ML-r2SCAN meta-GGA gives F in Pt at 650 K a free energy of grain boundary segregation of -0.6 eV.
ML-r2SCAN with HSE06 band edges gives a Sm atom occupying a Sr lattice site in O4SnSr3 in No. 31 (in the growth that favours it most) (remark: further charges may be stable) a defect formation energy E^f for a mid-gap Fermi level of 0.3 eV.
ML-DFT (PBEsol) gives the (001) Fe2MgY surface in No. 51 a work function φ of 3.5 eV.
ML-r2SCAN with HSE06 band edges predicts that the Nb5Sb4/GaN(10-10) interface (remark: this method failed a lab check) has an n-SBH of 0.9 eV.
ML-r2SCAN meta-GGA gives a neutral Ge vacancy defect in CoGeLu in No. 189 (Ge-rich) a formation enthalpy of 2.9 eV.
ML-r2SCAN+rVV10 with HSE06 band edges gives AlPO4(0001) (P3_121) with an Al(110) (Fm-3m) overlayer (remark: this method failed a lab check) an n-SBH of 2.7 eV.
ML-r2SCAN with HSE06 band edges gives the LaRh2/Ge(100) interface (remark: this method failed a lab check) an n-SBH of 0.4 eV.
ML-r2SCAN meta-GGA predicts that the (102) surface of Au2AgGa in P1 has a r2SCAN-calculated fluorine adsorption energy ΔE_F of -0.7 eV.
ML-r2SCAN+rVV10 gives Ca2IrSr3 in No. 15 a shear modulus of 11 GPa.
ML-r2SCAN+rVV10 gives a-In–Ge–Te–Se (12 at.% In, 13 at.% Ge, 11 at.% Te and 64 at.% Se) (remark: a learned potential made the glass) a Young's modulus E of 19 GPa.
ML-r2SCAN meta-GGA gives a-BaInSiBOx (Ba:In:Si:B = 46:31:17:6) (remark: a learned potential made the glass) a DC dielectric constant of 13.
ML-r2SCAN meta-GGA predicts that a dilute solid solution of molybdenum in Ir in No. 225 has a solution energy relative to the elemental solute of -1.2 eV.
ML-r2SCAN+rVV10 predicts that H28N9O12P9 in No. 4 has a m_h* of 10 m_0.
ML-r2SCAN meta-GGA gives PbZn26S27 in F-43m a m_h* of 1.0 m_0.
an ML model of a dielectric-dependent hybrid + SOC predicts that the SrHf0.75Ti0.25O3/BaZrO3 heterojunction (substrate: SrZr0.75Sn0.25O3(001)) (remark: this method failed a lab check) has a valence band step from BaZrO3 to SrHf0.75Ti0.25O3 of 0.1 eV.
ML-r2SCAN with HSE06 band edges predicts that a S vacancy defect in BeCu2GeS4 in No. 121 (in the growth that favours it most) (remark: further charges may be stable) has a defect formation energy E^f for a mid-gap Fermi level of 1.3 eV.
ML-r2SCAN meta-GGA predicts that the (101) Ag2RuS4Zn surface in No. 82 has a surface energy γ of 0.5 J m⁻².
ML-r2SCAN+rVV10 predicts that a-Ge–Te–Se–S (46 at.% Ge, 20 at.% Te, 13 at.% Se and 21 at.% S) (remark: a learned potential made the glass) has a formation energy relative to the pure elements of -0.1 eV atom⁻¹.
ML-BEEF-vdW, on RPBE's structures gives the (01-11) Ga2Zn surface in No. 164 a ΔE_ads of O* (DFT, BEEF-vdW) of -0.1 eV.
ML-r2SCAN meta-GGA gives crystalline AgZr on amorphous HfO2 with 7 O/nm² between them (remark: a learned potential made the glass) an ideal work of separation with unrelaxed surfaces of 3.9 J m⁻².
ML-r2SCAN meta-GGA gives CaMg2F6 in P-31m a static relative permittivity of 5.8.
ML-r2SCAN meta-GGA predicts that PbS6SeSr6 in No. 166 has a shear modulus of 34 GPa.
ML-r2SCAN meta-GGA gives a neutral Si vacancy defect in O7Si2 in No. 166 (Si-rich) a formation enthalpy of 12.7 eV.
ML-r2SCAN meta-GGA gives Cu alloyed with I (T = 850 K) a free energy of grain boundary segregation of -1.3 eV.
ML-r2SCAN meta-GGA gives the amorphous ZrO2/Ru3Bi interface (remark: a learned potential made the glass; this method failed a lab check) a Φ_m,eff of 4.4 eV.
an ML model of the study of adsorption in HSE06 (starting from r2SCAN's structures) predicts that the (100) AuSc2Te4 surface in No. 227 has a ΔE_ads(OH) at the HSE06 level of -0.1 eV.
ML-r2SCAN+rVV10 with HSE06 band edges gives Mg2Si(110) (Fm-3m) deposited on Ba4Sb2O(001) (I4/mmm) a valence band step from Ba4Sb2O to Mg2Si of 0.4 eV.
ML-r2SCAN+rVV10 predicts that Ba3Ca6Pb2S13Sr2 in No. 44 has a static relative permittivity of 21.
ML-HSE06 hybrid DFT gives AgAl2F8O3W in No. 11 a predicted band-gap energy of 2.2 eV.
ML-r2SCAN+rVV10 predicts that the (110) GeMgN2 surface in No. 122 has an ionization potential of 5.6 eV.
ML-r2SCAN+rVV10 predicts that C2/c PrNbO4(22-1) on R-3m SrUO4(01-12) (remark: this method failed a lab check) has an interfacial work of separation of 1.7 J m⁻².
ML-r2SCAN meta-GGA gives Fe2GaNb in No. 14 a plasma energy ħω_p of 1.8 eV.